Estimated by a model fitted to DFT

{"formula": "Si-I", "case": "F at an interstitial site paired with Pd occupying one Si site at nearest-neighbour distance", "xc": "surrogate HSE06", "equilibrium binding energy at the valence band's top [eV]": 0.4}
{"formula": "monoclinic HfO2", "sg": "P21/c", "case": "P_O-Si_Hf pair", "xc": "estimated HSE06", "energy released by the reaction P_O(-1) + Si_Hf(0) → P_O–Si_Hf(-1) [eV]": 1.79}